Machine-learning estimates, not calculations

Task: estimate the surrogate r2SCAN+rVV10 result for hexagonal molybdenum disulfide (0001) covered by cubic lanthanum nitride (100).
Answer: W_sep 0.68 J/m^2

Task: estimate the surrogate r2SCAN+rVV10 result for rhombohedral RbNdO2(0001) covered by cubic TbHg(100) (remark: this method failed a lab check: work of separation).
Answer: W_sep 0.37 J/m^2

Q: What does surrogate r2SCAN+rVV10 give for β-WP2(010) covered by β-Ta2N(10-10)?
A: The W_sep is 3.04 J/m^2.

Q: What does surrogate r2SCAN+rVV10 give for R-3m Sb(0001) on I4/mmm TiAl3(112)?
A: The W_sep is 1.09 J/m^2.

Task: estimate the surrogate r2SCAN+rVV10 result for hexagonal silicon nitride (10-10) covered by MAX-phase Ti2GaN(0001) (remark: this method failed a lab check: work of separation).
Answer: W_sep 4.18 J/m^2

Task: estimate the surrogate r2SCAN+rVV10 result for trigonal GST(0001) covered by monoclinic hafnium trisulfide (001).
Answer: W_sep 0.28 J/m^2

Task: estimate the surrogate r2SCAN+rVV10 result for C49 zirconium disilicide (001) covered by cubic iron(110).
Answer: W_sep 3.77 J/m^2

Q: What does surrogate r2SCAN+rVV10 give for hexagonal potassium bismuthide (10-10) covered by hexagonal gallium nitride (10-10)?
A: The W_sep is 0.91 J/m^2.

Q: What does surrogate r2SCAN+rVV10 give for tetragonal zirconia(100) covered by orthorhombic BaAg2(121) (remark: this method failed a lab check: work of separation)?
A: The W_sep is 0.94 J/m^2.

Task: estimate the surrogate r2SCAN+rVV10 result for rhombohedral RbHoS2(0001) covered by cubic iridium(100) (remark: this method failed a lab check: work of separation).
Answer: W_sep 0.45 J/m^2

Task: estimate the surrogate r2SCAN+rVV10 result for P-3m1 Ag2F(01-11) on R-3m Al4C3(0001) (remark: this method failed a lab check: work of separation).
Answer: W_sep 1.78 J/m^2

Q: What does surrogate r2SCAN+rVV10 give for Rh(001) on KCl(110) (rock salt structure) (remark: this method failed a lab check: a work of adhesion's change between two substrates)?
A: The W_sep is 0.7 J/m^2.

Task: estimate the surrogate r2SCAN+rVV10 result for orthorhombic dicalcium stannide (001) covered by perovskite gadolinium orthogallate (100).
Answer: W_sep 1.38 J/m^2

Q: What does surrogate r2SCAN+rVV10 give for rhombohedral sodium bismuthate (0001) covered by cubic NiMnSb(100) (remark: this method failed a lab check: work of separation)?
A: The W_sep is 3.59 J/m^2.

Q: What does surrogate r2SCAN+rVV10 give for I4/mmm Na2HgO2(110) on Fm-3m K2PdCl6(100)?
A: The W_sep is 0.23 J/m^2.

Q: What does surrogate r2SCAN+rVV10 give for R-3m NaRhO2(10-14) on I4/mmm Sr2TiO4(001)?
A: The W_sep is 0.96 J/m^2.